# Learned estimates of DFT results

Li3In4AgTe6O2 (C2/m) | an ML model of an optimally tuned hybrid with spin-orbit coupling | estimated band gap: 1.45 eV
Co1 In2 O6 Pt1 (No. 14) | ML-DFT-HSE06 | estimated band gap: 2.59 eV
Tb7GaSe7I7F3 (P21) | ML-DFT-HSE06 (remark: 4f levels left out) | estimated band gap: 2.88 eV
Fr2RbHgF6 (P4/n) | ML-DFT-HSE06 | estimated band gap: 1.65 eV
HgSb2(C2O4)F5 (P212121) | ML-DFT-HSE06 | estimated band gap: 3.91 eV
BeMoO3 (P21/c) | ML-GW (G₀W₀@r²SCAN) | estimated band gap: 1.00 eV
Ca6 O16 Pd1 Ru1 Zn6 (No. 225) | ML-DFT-HSE06 | estimated band gap: 1.67 eV
Ag6Sn2I2Br5F3 (P1) | ML-DFT-HSE06 | estimated band gap: 2.85 eV
Cl2 F4 Mo1 O2 Te1 (No. 8) | ML-DFT-HSE06 | estimated band gap: 4.15 eV
As6 Ge10 Li2 Mg1 Se22 (No. 82) | ML-DFT-HSE06 | estimated band gap: 1.55 eV
Bi1 Br2 O2 Tm1 (No. 99) | ML-DFT-HSE06 (remark: 4f levels left out) | estimated band gap: 3.35 eV
Ir20 Mg3 Si6 (No. 42) | ML-DFT-HSE06 | estimated band gap: 0.00 eV
Ga3 Mo2 S7 (No. 174) | ML-DFT-HSE06 | estimated band gap: 1.89 eV
Cs1 Ge1 O1 Se2 Tl1 (No. 12) | ML-DFT-HSE06 | estimated band gap: 2.78 eV
ammonium tetrafluoroaluminate (No. 135) | ML-DFT-HSE06 | estimated band gap: 9.47 eV
SiNBr (Pca21) | ML-DD-r²SCANH | estimated band gap: 6.84 eV
O32 Sn1 Ti15 (No. 115) | ML-DFT-HSE06 | estimated band gap: 3.67 eV
Be1 Br6 V1 (No. 15) | ML-DFT-HSE06 | estimated band gap: 1.61 eV
Ni3HgPo4 (P-43m) | ML-DFT-HSE06 | estimated band gap: 0.00 eV
Ag1 Cl5 Tl1 Y1 (No. 15) | ML-DFT-HSE06 | estimated band gap: 4.68 eV
Cl3 Mo2 S4 Y1 (No. 149) | ML-DFT-HSE06 | estimated band gap: 2.05 eV
Bi1 Se8 (No. 5) | ML-DFT-HSE06 | estimated band gap: 1.14 eV
Bi3 F20 K3 Pb2 Sr2 (No. 141) | ML-DFT-HSE06 | estimated band gap: 5.82 eV
Ag3 Mn1 Sc3 Se8 (No. 166) | ML-DFT-HSE06 | estimated band gap: 0.00 eV